At the ML-r2SCAN level, Be$_{5}$Pd$_{29}$Rh$_{7}$W$_{7}$ [P2$_{1}$/m] shows a universal anisotropy index of 0.47.
According to ML-r²SCAN+rVV10 shifted to the HSE06 gap, Nb$_{2}$OS$_{4}$Cl$_{10}$ [P$\bar{1}$] has an estimated onset above band gap of 0.053 eV.